Surrogate-model predictions

Task: estimate the surrogate HSE06 result for one Al atom in place of a host Hf atom as a nearest neighbour of interstitial Be in baddeleyite-type HfO2.
Answer: neutral-state association energy 4.11 eV

Task: estimate the estimated HSE06 result for one Sc atom in place of a host Al atom paired with Ga occupying one N site at nearest-neighbour distance in wurtzite AlN.
Answer: binding energy of the complex formed via Ga_N(+2) + Sc_Al(0) → Ga_N–Sc_Al(+2) 0.57 eV

Task: estimate the estimated HSE06 result for a nearest-neighbor pair of substitutional S on the C sublattice and substitutional K on the C sublattice in 4H-SiC (space group P63mc).
Answer: pair binding energy (K_C(+2) + S_C(+2) → K_C–S_C(+4)) -0.81 eV

Q: What does ML-estimated HSE06 give for Sn occupying one Al site next to Ta occupying one Al site in alpha-Al2O3?
A: The energy gain upon Sn_Al(+1) + Ta_Al(+2) → Sn_Al–Ta_Al(+3) is -0.84 eV.

Q: What does ML-HSE06 give for Ta on Ga's site next to a vacancy of N in wurtzite GaN (space group P63mc)?
A: The binding energy for all-neutral constituents is 2.11 eV.

Q: What does ML-HSE06 give for the first-neighbour pair formed by an interstitial Co atom and S substituting for Si in c-Si?
A: The binding energy (positive if they attract) (S_Si(0) + Co_i(+1) → S_Si–Co_i(+1)) is 0.9 eV.

Task: estimate the surrogate HSE06 result for a vacancy of Si next to interstitial H in orthorhombic Si2N2O.
Answer: binding energy for v_Si(0) + H_i(+1) → v_Si–H_i(+1) 2.05 eV

Task: estimate the ML-HSE06 result for a nearest-neighbor pair of gallium substituting for oxygen and a Cl_O substitution in monoclinic ZrO2 (space group P21/c).
Answer: pair binding energy at total charge +4 0.15 eV

Q: What does ML-predicted HSE06 give for a nearest-neighbor pair of molybdenum substituting for gallium and fluorine on the oxygen site in monoclinic Ga2O3?
A: The binding energy with pair and constituents neutral is 0.07 eV.

Q: What does ML-predicted HSE06 give for a nearest-neighbor pair of substitutional Ta on the Ge sublattice and Nb substituting for Ge in quartz-type GeO2?
A: The binding energy (positive if they attract) (Fermi level at the conduction band's bottom) is 0.61 eV.

Task: estimate the ML-predicted HSE06 result for one N atom in place of a host P atom and the Ta_In substitutional defect side by side in zinc-blende InP (space group F-43m).
Answer: binding energy at E_F = the valence band's top -0.11 eV

Q: What does ML-estimated HSE06 give for the Al_Zr-Zn_Hf complex in Hf0.5Zr0.5O2 in hafnia's polar orthorhombic form, with Hf and Zr in alternate (001) planes?
A: The stabilization energy of the pair in Al_Zr(0) + Zn_Hf(+1) → Al_Zr–Zn_Hf(+1) is 1.11 eV.

Task: estimate the ML-estimated HSE06 result for the N-on-O substitution and F at a site normally held by O side by side in wurtzite ZnO.
Answer: reaction energy gain for F_O(+1) + N_O(0) → F_O–N_O(+1) 0.09 eV

Q: What does ML-predicted HSE06 give for the Mo_W-Re_W complex in tungstenite (WS2) (space group P63/mmc)?
A: The binding energy (positive if they attract) (Mo_W(0) + Re_W(-1) → Mo_W–Re_W(-1)) is -0.15 eV.

Task: estimate the ML-HSE06 result for the Al_C-Ga_C complex in C (space group Fd-3m).
Answer: binding energy (Fermi level at mid-gap) -0.64 eV

Task: estimate the ML-HSE06 result for the nearest-neighbour configuration of one N atom in place of a host As atom and the V_B defect in zinc-blende BAs.
Answer: reaction energy gain for N_As(0) + v_B(-2) → N_As–v_B(-2) 1.19 eV